Estimates from a network trained on simulations:

With ML-r²SCAN+rVV10, we obtain for Hg$_2$CdTe$_2$Se (Cmc2$_1$, no. 36) a predicted energy band gap of 0.03 eV. Calculations on SiC glass (atomic ratio Si:C = 48:52, ρ = 2.608 g/cm³) with ML-r²SCAN+rVV10 (remark: a learned potential made the glass) yield a Young's modulus E of 252 GPa.